Learned estimates of DFT results for materials that may not exist

ML-r²SCAN+rVV10 run on Hf (0001)/diamond-type C (111) stack (remark: this method failed a lab check) finished: separation work = 3.10 J m-2
ML-r²SCAN+rVV10 run on Pb (001)/Ta₂C (011̄2) stack (remark: this method failed a lab check) finished: separation work = 2.23 J m-2
ML-r²SCAN+rVV10 run on Mo(110) on TiAl-ended Ti3AlC(001) (antiperovskite structure) (remark: this method failed a lab check) finished: separation work = 3.86 J m-2
ML-r²SCAN+rVV10 run on Ru (0001)/V₂C (111) stack (remark: this method failed a lab check) finished: separation work = 4.46 J m-2
ML-r²SCAN+rVV10 run on Ir (001)/NiGe (111) stack (remark: this method failed a lab check) finished: separation work = 4.12 J m-2
ML-r²SCAN+rVV10 run on CuZn (110)/Pt₂Si (100) stack (remark: this method failed a lab check) finished: separation work = 3.01 J m-2
ML-r²SCAN+rVV10 run on V (110)/MoN (0001) stack (remark: this method failed a lab check) finished: separation work = 5.82 J m-2
ML-r²SCAN+rVV10 run on Y (0001)/rock salt-type TaN (001) stack (remark: this method failed a lab check) finished: separation work = 2.83 J m-2